1. triclinic B2 Ga1 K1 O9 Sc1 Ta1 (P1̄): ML-HSE06 normal-incidence reflectance below the band gap 0.076
2. cubic ordered Mg₀.₇₅Hg₀.₂₅Se (P4̄3m): ML-HSE06 normal-incidence reflectance below the band gap 0.148
3. monoclinic Ag1 P2 Se6 Ti1 (C2): ML-HSE06 normal-incidence reflectance below the band gap 0.230
4. tetragonal Cu2 O4 Pu1 (I4₁/a): ML-HSE06 normal-incidence reflectance below the band gap 0.171
5. tetragonal Ba1 K2 O12 V4 (P4₁2₁2): ML-r2SCAN normal-incidence reflectance below the band gap 0.080
6. tetragonal Ni1 O4 Ru1 Zn1 (P4₁22): ML-HSE06 normal-incidence reflectance below the band gap 0.164
7. chlorothiazide (C₇H₆O₄N₃S₂Cl) (P1): ML-HSE06 normal-incidence reflectance below the band gap 0.0659
8. orthorhombic O4 Rh1 V1 (Cmcm): ML-r2SCAN normal-incidence reflectance below the band gap 0.205